Compound	Space group	Method	Remark	Highest-frequency Γ mode without LO–TO splitting [cm^-1]
SrCu4Ge2	I4/mcm	ML-r²SCAN	without LO-TO splitting	242
Mg₂Cu(PO₄)₂	C2/m	ML-r²SCAN	without LO-TO splitting	1138
As2SO6	P21212	ML-r2SCAN+rVV10	without LO-TO splitting	1232
HfZr₂TiO₈	P2₁	ML-r²SCAN	without LO-TO splitting	783
Rb₃PSeS₃	R3c	ML-r2SCAN+rVV10	without LO-TO splitting	532
CaNiPdF₆	P4₂nm	ML-r2SCAN+U	without LO-TO splitting	508
BaBiO2(NO3)	Cm	ML-r²SCAN	without LO-TO splitting	1448
Fe₃Cr	P4/mmm	ML-r²SCAN	without LO-TO splitting	307
Sr₂ZrO₄	Pbam	ML-PBE0	without LO-TO splitting	621
NaNdRe₂PdO₁₀	R-3m	ML-r²SCAN	without LO-TO splitting	969
PdO3	P321	ML-r²SCAN	without LO-TO splitting	845
SrGaGeBr	P3m1	ML-r²SCAN	without LO-TO splitting	232
CaY₆SbS₇	Cmcm	ML-r²SCAN	without LO-TO splitting	318
Ca₂Ta₃Zn₄N₉	P6₃mc	ML-r²SCAN	without LO-TO splitting	895
Sr₂Tl₆Bi₄S₁₁	Cmc2₁	ML-r2SCAN+rVV10	without LO-TO splitting	289
Er₃Co₃O₄F₁₀	I-4	ML-r²SCAN	without LO-TO splitting	705
LaGaWO₆	P2₁/c	ML-PBE0	without LO-TO splitting	889
La₂LuSe₃	P-3m1	ML-r²SCAN	without LO-TO splitting	199
ScNbNi₅Rh₂O₁₂	P222	ML-r2SCAN+U	without LO-TO splitting	715
Rb₃FeS₃	P2₁/c	ML-r2SCAN+rVV10	without LO-TO splitting	370
BaZnOTe	R3m	ML-r²SCAN	without LO-TO splitting	532
Na₃CrAs₂Pt₃S₆	Pca2₁	ML-r²SCAN	without LO-TO splitting	375
RuV₃O₉	C2/c	ML-r2SCAN+U	without LO-TO splitting	983
manganese orthoarsenate	I-4	ML-r2SCAN+U	without LO-TO splitting	847
LiYSe₂	Pmc2₁	ML-r2SCAN+rVV10	without LO-TO splitting	346
MgIn2SnP4	C2/m	ML-r2SCAN+rVV10	without LO-TO splitting	363
ZnSc₃Ga₅TiO₁₅	C2/m	ML-r²SCAN	without LO-TO splitting	776
MgCdSi₂As₄	I-4	ML-r²SCAN	without LO-TO splitting	394
Cu2Sb	I4/mmm	ML-r2SCAN+rVV10	without LO-TO splitting	199
C₁₈H₁₀Ca₂CuTi₁₄	P-1	ML-r2SCAN+rVV10	without LO-TO splitting	2339
Ba₃InRuWO₉	P6₃mc	ML-r²SCAN	without LO-TO splitting	816
CuMg4Zn12Be2AlTe20	I-4	ML-r2SCAN+rVV10	without LO-TO splitting	413